Surrogate-model predictions for known or invented materials (not first-principles results)

ruthenium containing dissolved magnesium at 500 kelvin; ML-r²SCAN; free energy of segregation to grain boundaries: -0.59 eV
gold containing dissolved hydrogen at 900 kelvin; ML-r²SCAN; free energy of segregation to grain boundaries: -0.12 eV
Sc in Ni at 750 K; ML-r²SCAN; free energy of segregation to grain boundaries: -0.91 eV
cobalt containing dissolved tin at 700 kelvin; ML-r²SCAN; free energy of segregation to grain boundaries: -0.64 eV
copper containing dissolved antimony at 400 kelvin; ML-r²SCAN; free energy of segregation to grain boundaries: -0.75 eV
aluminum containing dissolved calcium at 550 kelvin; ML-r²SCAN; free energy of segregation to grain boundaries: -1.10 eV
cobalt containing dissolved nitrogen at 550 kelvin; ML-r²SCAN; free energy of segregation to grain boundaries: -0.64 eV
iridium containing dissolved palladium at 750 kelvin; ML-r²SCAN; free energy of segregation to grain boundaries: -0.33 eV
copper containing dissolved rhenium at 850 kelvin; ML-r²SCAN; free energy of segregation to grain boundaries: -0.26 eV
gold containing dissolved thallium at 650 kelvin; ML-r²SCAN; free energy of segregation to grain boundaries: -0.38 eV
copper containing dissolved nitrogen at 600 kelvin; ML-r²SCAN; free energy of segregation to grain boundaries: -0.61 eV
tungsten containing dissolved gallium at 850 kelvin; ML-r²SCAN; free energy of segregation to grain boundaries: -0.97 eV
Rh in Ta at 750 K; ML-r²SCAN; free energy of segregation to grain boundaries: -0.59 eV
cobalt containing dissolved platinum at 650 kelvin; ML-r²SCAN; free energy of segregation to grain boundaries: -0.30 eV
aluminum containing dissolved rhodium at 800 kelvin; ML-r²SCAN; free energy of segregation to grain boundaries: -0.51 eV
platinum containing dissolved potassium at 600 kelvin; ML-r²SCAN; free energy of segregation to grain boundaries: -1.30 eV
ruthenium containing dissolved bromine at 450 kelvin; ML-r²SCAN; free energy of segregation to grain boundaries: -1.62 eV
Zn in Mo at 550 K; ML-r²SCAN; free energy of segregation to grain boundaries: -0.56 eV
Sb in Ta at 800 K; ML-r²SCAN; free energy of segregation to grain boundaries: -0.69 eV
Zr in Mo at 850 K; ML-r²SCAN; free energy of segregation to grain boundaries: -0.59 eV
cobalt containing dissolved zinc at 700 kelvin; ML-r²SCAN; free energy of segregation to grain boundaries: -0.15 eV
silver containing dissolved magnesium at 900 kelvin; ML-r²SCAN; free energy of segregation to grain boundaries: -0.13 eV
Re in Ni at 900 K; ML-r²SCAN; free energy of segregation to grain boundaries: -0.16 eV
tungsten containing dissolved rhenium at 600 kelvin; ML-r²SCAN; free energy of segregation to grain boundaries: -0.57 eV
nickel containing dissolved manganese at 800 kelvin; ML-r²SCAN; free energy of segregation to grain boundaries: -0.21 eV
Au in Al at 650 K; ML-r²SCAN; free energy of segregation to grain boundaries: -0.44 eV
tantalum containing dissolved titanium at 600 kelvin; ML-r²SCAN; free energy of segregation to grain boundaries: -0.41 eV
titanium containing dissolved fluorine at 500 kelvin; ML-r²SCAN; free energy of segregation to grain boundaries: -0.19 eV
nickel containing dissolved indium at 650 kelvin; ML-r²SCAN; free energy of segregation to grain boundaries: -0.73 eV
Ru dissolved in Co (hcp) at 550 K; ML-r²SCAN; free energy of segregation to grain boundaries: -0.20 eV
Pd in Ru at 600 K; ML-r²SCAN; free energy of segregation to grain boundaries: -0.38 eV
tantalum containing dissolved tellurium at 400 kelvin; ML-r²SCAN; free energy of segregation to grain boundaries: -0.97 eV